Properties predicted by machine learning for known or invented materials

According to ML-r²SCAN, Ge₃P₄ (I4̄2m, #121) (temperature: 300) has a mean lattice thermal conductivity with one isotope of each element at 300 K by the Boltzmann equation in r2SCAN of 26.8 W/(m K). At the ML-r²SCAN+rVV10 level, ZrTc₂Sb (Fm3̄m, #225) shows a bulk modulus of 216 GPa. According to ML-r²SCAN, amorphous Y41Ta28Si20Al11 oxide (remark: a learned potential made the glass) has a formation energy of -3.31 eV/atom. According to ML-r²SCAN, Na₄CrRh₃S₈ (R3̄m, #166) has a mean lattice thermal conductivity with one isotope of each element at 300 K by the Boltzmann equation in r2SCAN of 6.5 W/(m K). At the ML-r²SCAN level, amorphous Cu–C (43 at.% Cu and 57 at.% C) (remark: a learned potential made the glass) shows a density of 5.84 g/cm³. According to ML-r²SCAN+rVV10, P63mc BeO(10-10) on Fm-3m RbCl(100) (remark: this method failed a lab check) has a work of separation of 0.43 J/m². According to ML-r²SCAN, AgRhP₂O₇(101̄) surface (P2₁/c, #14) has a surface energy of 0.95 J/m². At the ML-r²SCAN+U level, SnMn₂(PO₄)₂F₂ (P1̄, #2) shows a hole mass of 8.1 m_e. At the ML-HSE06 level, C₆H₇NO₆S₂ (P1̄, #2) shows an estimated band gap of 4.79 eV. At the ML-HSE06 level, the Te_{Se} defect in Ga₄TeSe₃ (P3m1, #156) (remark: further charges may be stable) shows a transition level above valence band (0/-1) of 1.46 eV. According to ML-HSE06, Ba2BiTaO6 (R-3) has an estimated band gap of 3.52 eV. At the ML-r²SCAN level, Mg₈In₃Pd₃(001) surface (I4/mmm, #139) shows a work function of 3.81 eV.